Estimates from a network trained on simulations (not first-principles results).

amorphous MgO-doped Al₂O₃ (13.1 mol% MgO) | ML-r²SCAN+rVV10 (remark: a learned potential made the glass) | formation energy relative to the pure elements -3.21 eV/atom
amorphous Ge₀.₇₉Ti₀.₂₁O₂ | ML-r²SCAN+rVV10 (remark: a learned potential made the glass) | formation energy relative to the pure elements -2.03 eV/atom
amorphous Se₅₅Te₄₀Zr₅ | ML-r²SCAN+rVV10 (remark: a learned potential made the glass) | formation energy relative to the pure elements 0.00 eV/atom
amorphous B₀.₈₈Al₀.₁₂O₁.₅ | ML-r²SCAN+rVV10 (remark: a learned potential made the glass) | formation energy relative to the pure elements -2.62 eV/atom